Machine-learning estimates, not calculations

surrogate r2SCAN+rVV10 gives a hexagonal ZrNi3(0001)/orthorhombic AlInN2(100) [wurtzite (11-20)] junction (remark: this method failed a lab check: work of separation) an interface separation energy of 2.7 J/m2.